Estimates, from a fitted model

Table. ML-estimated highest zone-centre phonon frequency [cm-1].
ZrSiS₄ [Cmc2₁]: 590
GeO: 570
Ba7Nb4Zn2Te19: 250
Ta₁₁As₈: 280
SrCdSi2: 370
Rb0.99K0.01InS2: 340
CoCr₂Sb: 260
NiNaCl₃: 330
Mo₃YbSr₂O₁₂: 920
Sr₃As₂O₈: 880
Co₆MnO₈ [Fm3̄m]: 590
Fe₂.₇₃Ti₀.₂₇O₄: 680
TmP [Fm3̄m]: 240
Mn₃Si₂O₆: 970
Sn₃La₂K₂O₁₀: 750
AgNb₃N₄O₆: 1200